Surrogate-model predictions

| Crystal | Functional | Remark | Work of separation [J/m²] |
|---|---|---|---|
| F-43m BN(100) on Pnma SrHfO3(010) | ML-predicted r2SCAN+rVV10 | - | 2.77 |
| Ti(0001) [P63/mmc]/Bi2Ru2O7(111) [Fd-3m] | ML-predicted r2SCAN+rVV10 | - | 6.38 |
| Cd(10-10) [P63/mmc]/TaAs(103) [I41md] | ML-predicted r2SCAN+rVV10 | - | 1.16 |
| Fm-3m Cu(110) on Pm-3m YAg(100) | ML-predicted r2SCAN+rVV10 | - | 3.49 |
| P63/mmc VP(10-10) on Immm Li2PdO2(001) | ML-predicted r2SCAN+rVV10 | this method failed a lab check: work of separation | 0.36 |
| RbN3(001) [I4/mcm]/SrHBr(001) [P4/nmm] | ML-predicted r2SCAN+rVV10 | - | 0.42 |
| NbN(100) [Fm-3m]/PbS(100) [Fm-3m] | ML-predicted r2SCAN+rVV10 | this method failed a lab check: work of separation | 1.2 |
| AlTi4N3(0001) [P63/mmc]/Ca3WO6(10-1) [P21/c] | ML-predicted r2SCAN+rVV10 | this method failed a lab check: work of separation | 2.94 |